Output of a DFT surrogate.

crystal	space group	system	functional	energy required to interchange two atoms on nearby lattice sites [eV]
rhombohedral K2Sb2Te3	R-3m	K and Te on each other's sites, charge: 0	ML-DFT-r2SCAN	1.85
monoclinic Ta7Fe3Si4C2	Pm	Fe and Si on each other's sites, charge: 0	ML-DFT-r2SCAN	1.71
hexagonal ErHgSn	P63mc	Hg and Sn on each other's sites, charge: 0	ML-DFT-r2SCAN	0.59
InP3	R-3m	P and In on each other's sites, charge: 0	ML-DFT-r2SCAN	1.47
tetragonal Ti5Pd4P4	I4/m	Pd and P on each other's sites, charge: 0	ML-DFT-r2SCAN	1.95
tetragonal In4PdCu3	P4/mmm	Cu and Pd on each other's sites, charge: 0	ML-DFT-r2SCAN	0.07
hexagonal Zr6CuBi2	P-62m	Bi and Cu on each other's sites, charge: 0	ML-DFT-r2SCAN	1.55
orthorhombic AgSi2	Cmcm	Si and Ag on each other's sites, charge: 0	ML-DFT-r2SCAN	1.38
orthorhombic MgIn3As4	Pbca	As and Mg on each other's sites, charge: 0	ML-DFT-r2SCAN	2.00
orthorhombic ZnGa7Ag4Ru12Pt9	Pmm2	Pt and Ga on each other's sites, charge: 0	ML-DFT-r2SCAN	0.33
cubic Sc3Ni20P6	Fm-3m	Ni and Sc on each other's sites, charge: 0	ML-DFT-r2SCAN	1.78
orthorhombic Fe2IrPt6	Cmcm	Fe and Ir on each other's sites, charge: 0	ML-DFT-r2SCAN	0.03